Cd2HO5P shows an ML-estimated formation enthalpy of around -1.9 eV per atom.